| Formula | Method | Remark | ΦBn [eV] |
|---|---|---|---|
| NbCr2 contact on SiGe(001) | ML-r2SCAN with HSE06 band edges | this method failed a lab check | 0.59 |
| AuIn2 contact on InP(001) | ML-r2SCAN with HSE06 band edges | this method failed a lab check | 0.46 |